# Approximate values from a learned model for real and hypothetical materials (not simulated directly)

Task: estimate the ML-r²SCAN with HSE06 band edges result for interstitial O in Mg2ZnSeS2 (Cmc21) (in the growth that favours it most) (remark: further charges may be stable).
Answer: defect formation energy at mid-gap 1.96 eV

Task: estimate the ML-r²SCAN with HSE06 band edges result for a N<sub>Te</sub> center in monoclinic Zn<sub>3</sub>TeS<sub>2</sub> (Cc) (at the defect's most favorable μ limit) (remark: further charges may be stable).
Answer: defect formation energy at mid-gap 1.66 eV

Task: estimate the ML-r²SCAN with HSE06 band edges result for Ge on Bi's site in KBi2CuSe4 (Cmc21) (in the growth that favours it most) (remark: further charges may be stable).
Answer: defect formation energy at mid-gap 0.68 eV

Task: estimate the ML-r²SCAN with HSE06 band edges result for a P<sub>Si</sub> center in orthorhombic inverse perovskite Ca<sub>3</sub>SiO (Pnma) (at the defect's most favorable μ limit) (remark: further charges may be stable).
Answer: defect formation energy at mid-gap 0.36 eV

Task: estimate the ML model of the study of a defect (r²SCAN, against HSE06's band edges) result for a Co<sub>Ga</sub> center in cubic gallium aluminum phosphide (Ga<sub>3</sub>AlP<sub>4</sub>) (P-43m) (remark: further charges may be stable).
Answer: defect formation enthalpy at mid-gap E<sub>F</sub> under the growth conditions most favourable to the defect 1.23 eV

Q: What does an ML model of the study of a defect (r²SCAN+rVV10, against HSE06's band edges) give for a Ru<sub>As</sub> center in monoclinic AsS<sub>2</sub> (P2<sub>1</sub>) (remark: further charges may be stable)?
A: The defect formation enthalpy at mid-gap E<sub>F</sub> under the growth conditions most favourable to the defect is 2.32 eV.

Task: estimate the ML-r²SCAN with HSE06 band edges result for a V<sub>Sr</sub> center in orthorhombic SrCdSiSe<sub>4</sub> (Ama2) (at the defect's most favorable μ limit) (remark: further charges may be stable).
Answer: defect formation energy at mid-gap 0.53 eV

Task: estimate the ML-r²SCAN with HSE06 band edges result for F on O's site in Sr3(PO4)2 (R-3m) (in the growth that favours it most) (remark: further charges may be stable).
Answer: defect formation energy at mid-gap 1.29 eV

Q: What does ML-r²SCAN with HSE06 band edges give for interstitial O in Bi2Ga4O9 (Pbam) (in the growth that favours it most) (remark: further charges may be stable)?
A: The defect formation energy at mid-gap is 1.83 eV.

Q: What does ML-r²SCAN with HSE06 band edges give for an O<sub>i</sub> center in tetragonal zirconium hafnium oxide (Zr<sub>3</sub>HfO<sub>8</sub>) (I-42m) (at the defect's most favorable μ limit) (remark: further charges may be stable)?
A: The defect formation energy at mid-gap is 1.60 eV.

Task: estimate the ML-r²SCAN with HSE06 band edges result for a Ge<sub>Ta</sub> center in hexagonal Sr<sub>3</sub>Ta<sub>6</sub>Ge<sub>4</sub>O<sub>26</sub> (P-62m) (at the defect's most favorable μ limit) (remark: further charges may be stable).
Answer: defect formation energy at mid-gap 0.95 eV

Q: What does ML-r²SCAN+rVV10 with HSE06 band edges give for a Bi<sub>Pb</sub> center in rhombohedral PbO (lead(II) oxide) (R3m) (at the defect's most favorable μ limit) (remark: further charges may be stable)?
A: The defect formation energy at mid-gap is -0.10 eV.